- monoclinic F₄PdTl (C2/c): ML-r2SCAN Young's modulus 33.8 GPa
- monoclinic AuCLa (C2/m): ML-r2SCAN Young's modulus 66 GPa
- orthorhombic BaIn₁₆Mg₇Rh₈ (Pmm2): ML-r2SCAN Young's modulus 95 GPa
- Bi2VO3 (Immm): ML-r²SCAN+U Young's modulus 80 GPa